Machine-learning estimates, not calculations

Within ML-r²SCAN, Se migration by the vacancy mechanism in TiSi2 (Fddd) (C54, on Si's site, paired with a vacancy of Si) is found to have a migration barrier of 0.99 eV.
The Sc-Sn pair (Sc_Al–Sn_Al) in θ-Al2O3 was studied in estimated HSE, where its binding energy (positive if they attract) (Sc_Al(0) + Sn_Al(-1) → Sc_Al–Sn_Al(-1)) equals 0.28 eV.
The Ge-H pair (Ge_Si–H_i) in β-SiC was studied in surrogate HSE (remark: shallow levels aren't counted), where its transition level above valence band (+1/-1) equals 1.85 eV.
Within estimated HSE, the Li-N pair (Li_Ga–N_i) in hexagonal GaN is found to have a binding energy (positive if they attract) (between neutral defects) of 4.07 eV.
Within estimated HSE, the Ta-Cu pair (Ta_Hf–Cu_i) in polar orthorhombic HfO2 (Pca21) is found to have a binding energy (positive if they attract) (Fermi level at mid-gap) of 0.13 eV.
Within estimated HSE, the As-Lu pair (As_O–Lu_Zr) in monoclinic ZrO2 (P21/c) is found to have a binding energy (positive if they attract) (As_O(+5) + Lu_Zr(-1) → As_O–Lu_Zr(+4)) of 1.34 eV.
Within ML-HSE, the P-Zn pair (P_Si–Zn_Si) in α-quartz SiO2 (P3221) is found to have a binding energy (positive if they attract) (P_Si(+1) + Zn_Si(0) → P_Si–Zn_Si(+1)) of 0.75 eV.
Within ML-predicted HSE, Be on In's site next to K on In's site in bixbyite In2O3 (Ia-3) (remark: shallow levels aren't counted) is found to have a transition level above valence band (+1/0) of 0.79 eV.
The Be-Li pair (Be_B–Li_i) in hexagonal BN was studied in estimated HSE, where its binding energy (positive if they attract) (Fermi level at the valence band's top) equals 0.98 eV.
Within estimated HSE, Mo on Si's site next to interstitial Cl in diamond cubic Si (Fd-3m) is found to have a binding energy (positive if they attract) (Fermi level at mid-gap) of 0.7 eV.
Within ML-predicted HSE, the Sn-Na pair (Sn_Hf–Na_i) in zircon-type HfSiO4 is found to have a binding energy (positive if they attract) (Sn_Hf(-2) + Na_i(0) → Sn_Hf–Na_i(-2)) of 1.15 eV.
Within estimated HSE, the Nb-Y pair (Nb_Si–Y_Si) in beta-Si3N4 (P63/m) is found to have a binding energy (positive if they attract) (Nb_Si(+1) + Y_Si(-1) → Nb_Si–Y_Si(0)) of 0.84 eV.
Within estimated HSE, the Li-Y pair (Li_Zr–Y_Zr) in monoclinic ordered Hf0.5Zr0.5O2 (Pc) (modeled as an ordered alloy) (remark: shallow levels aren't counted) is found to have a transition level above valence band (-1/-2) of 1.44 eV.
Ba on Mo's site next to Nb on Mo's site in 2H-MoS2 (P63/mmc) was studied in ML-HSE, where its binding energy (positive if they attract) (Ba_Mo(0) + Nb_Mo(-1) + h⁺ → Ba_Mo–Nb_Mo(0)) equals 0.56 eV.
Fe on In's site next to Ge on Ga's site in InGaZnO4 (P2/m) (an ordered alloy) was studied in ML-predicted HSE, where its binding energy (positive if they attract) (Fermi level at mid-gap) equals -0.04 eV.